{"formula": "cubic AlCr2Mn", "sg": "F-43m, No. 216", "xc": "ML-DFT-r2SCAN", "compression modulus [GPa]": 95}
{"formula": "Zr2Ag contact to 6H-SiC(000-1)", "xc": "ML-r2SCAN with HSE06 band edges", "remark": "this method failed a lab check", "electron Schottky barrier [eV]": 1.07}
{"formula": "trigonal Au4Cu9La9Pd2", "sg": "P3m1, No. 156", "xc": "ML-DFT-r2SCAN", "plasma frequency ωp [eV]": 2.63}
{"formula": "CuAu(101)/Ti2N(111) interface", "xc": "ML-r2SCAN+rVV10", "remark": "this method failed a lab check", "separation work [J m-2]": 2.70}
{"formula": "CoPS3 bilayer", "xc": "ML-r2SCAN+rVV10", "remark": "this method failed a lab check", "work of adhesion (Wad) [J m-2]": 0.294}
{"formula": "melt-quenched amorphous SiB1.474C2.789 (mass density 2.381 g cm⁻³)", "xc": "ML-r2SCAN+rVV10", "remark": "a learned potential made the glass", "energy of formation ΔEf [eV/atom]": 0.36}
{"formula": "trigonal Ca2N4PSb", "sg": "P3m1, No. 156", "xc": "ML-G0W0 with spin-orbit coupling", "estimated bandgap energy [eV]": 2.21}
{"formula": "orthorhombic AuLaSe3Sr", "sg": "Cmcm, No. 63", "xc": "ML-r2SCAN+rVV10", "remark": "without LO-TO splitting", "highest optical phonon frequency at Γ [cm-1]": 176}